Estimates for ideal, clean interfaces

We ran ML-estimated r2SCAN+rVV10 on cubic NaCl(100) covered by W(100) (Pm-3n) (remark: this method failed a lab check: work of separation) and found that its work of separation is 0.55 J m-2.

We ran ML-estimated r2SCAN+rVV10 on Hf(0001)/TiAl-terminated antiperovskite-type Ti3AlC(111) (remark: this method has passed no lab check, and failed one on pairs that react) and found that its work of separation is 3.88 J m-2.

When monoclinic ScTaO4(010) covered by tetragonal MgH2(101) is calculated with ML-estimated r2SCAN+rVV10, the work of separation is 1.17 J m-2.

We ran ML-estimated r2SCAN+rVV10 on Ca(111)/HfO2(001) (tetragonal zirconia type) (remark: this method failed a lab check: a work of adhesion's change between two substrates) and found that its work of separation is 1.5 J m-2.

We ran ML-estimated r2SCAN+rVV10 on tetragonal SnO2(110) covered by orthorhombic Rb2PtS2(001) and found that its work of separation is 0.72 J m-2.

We ran ML-estimated r2SCAN+rVV10 on orthorhombic Ag2GeS3(100) covered by hexagonal InGaO3(10-12) and found that its work of separation is 0.46 J m-2.

When Pm-3m CuAu3(100) on I4/mcm Cr5B3(001) is calculated with ML-estimated r2SCAN+rVV10, the work of separation is 4.43 J m-2.

We ran ML-estimated r2SCAN+rVV10 on monoclinic MgV2O6(10-1) covered by W(110) (Im-3m) (remark: this method failed a lab check: work of separation) and found that its work of separation is 2.35 J m-2.

When cubic YMg(110) covered by tetragonal W2B(001) is calculated with ML-estimated r2SCAN+rVV10, the work of separation is 3.39 J m-2.

We ran ML-estimated r2SCAN+rVV10 on tetragonal MnAl(201) covered by cubic TmIn3(110) and found that its work of separation is 2.2 J m-2.

When tetragonal AgGaTe2(110) covered by orthorhombic Bi2O2S(021) is calculated with ML-estimated r2SCAN+rVV10, the work of separation is 0.3 J m-2.

When tetragonal NbPd3(001) covered by tetragonal ZrAl3(001) is calculated with ML-estimated r2SCAN+rVV10, the work of separation is 5.17 J m-2.

We ran ML-estimated r2SCAN+rVV10 on hexagonal ZnS(0001)A covered by hexagonal CuS(0001) (remark: this method failed a lab check: work of separation) and found that its work of separation is 0.55 J m-2.

We ran ML-estimated r2SCAN+rVV10 on cubic KCl(100) covered by rhombohedral Ni3C(10-14) (remark: this method failed a lab check: work of separation) and found that its work of separation is 0.75 J m-2.

We ran ML-estimated r2SCAN+rVV10 on cubic Mo(111) covered by tetragonal V3S(110) and found that its work of separation is 3.96 J m-2.

We ran ML-estimated r2SCAN+rVV10 on orthorhombic TaNi3(001) covered by cubic ScPt3(111) and found that its work of separation is 4.22 J m-2.

When P4/mmm TiAl(110) on I-42d ZnSnP2(100) is calculated with ML-estimated r2SCAN+rVV10 (remark: this method failed a lab check: work of separation), the work of separation is 2.12 J m-2.

When P63/mmc PtSn(10-10) on P213 PtAl(110) is calculated with ML-estimated r2SCAN+rVV10, the work of separation is 2.65 J m-2.

When trigonal CaCd2Sb2(0001) covered by orthorhombic Mo2C(010) is calculated with ML-estimated r2SCAN+rVV10 (remark: this method failed a lab check: work of separation), the work of separation is 2 J m-2.

We ran ML-estimated r2SCAN+rVV10 on hexagonal Co(10-10) covered by cubic Pt(111) and found that its work of separation is 4.62 J m-2.

We ran ML-estimated r2SCAN+rVV10 on hexagonal Zn(0001) covered by orthorhombic Mo2C(010) and found that its work of separation is 2.96 J m-2.

When orthorhombic SrSi6N8(010) covered by orthorhombic Ru5Si3(100) is calculated with ML-estimated r2SCAN+rVV10 (remark: this method failed a lab check: work of separation), the work of separation is 2.7 J m-2.

We ran ML-estimated r2SCAN+rVV10 on cubic Ca(111) covered by trigonal Ti3O(0001) and found that its work of separation is 2.19 J m-2.

We ran ML-estimated r2SCAN+rVV10 on tetragonal TbVO4(110) covered by cubic LuMg(111) (remark: this method failed a lab check: work of separation) and found that its work of separation is 2.31 J m-2.

We ran ML-estimated r2SCAN+rVV10 on orthorhombic Sr3SiO(100) covered by cubic Nb3Au(110) (remark: this method failed a lab check: work of separation) and found that its work of separation is 2.29 J m-2.

When monoclinic SrAl4O7(100) covered by tetragonal V3B2(100) is calculated with ML-estimated r2SCAN+rVV10 (remark: this method failed a lab check: work of separation), the work of separation is 1.81 J m-2.

When monoclinic TaAs2(10-1) covered by cubic YSb(100) is calculated with ML-estimated r2SCAN+rVV10, the work of separation is 0.98 J m-2.

When In(101) on YAlO3(001) (orthorhombic perovskite structure) is calculated with ML-estimated r2SCAN+rVV10 (remark: this method failed a lab check: a work of adhesion's change between two substrates), the work of separation is 0.77 J m-2.

When tetragonal Cu2HgSiTe4(110) covered by hexagonal Ti(0001) is calculated with ML-estimated r2SCAN+rVV10 (remark: this method failed a lab check: work of separation), the work of separation is 2.73 J m-2.

When P-6m2 ZrTe(11-20) on P63/mmc Sr(10-11) is calculated with ML-estimated r2SCAN+rVV10, the work of separation is 1.13 J m-2.

When Al(001)/ζ-Fe2N-type Mo2C(101) is calculated with ML-estimated r2SCAN+rVV10 (remark: this method has passed no lab check, and failed one on pairs that react), the work of separation is 3.74 J m-2.

We ran ML-estimated r2SCAN+rVV10 on tetragonal Mo5Si3(110) covered by cubic RuAl(110) and found that its work of separation is 4.51 J m-2.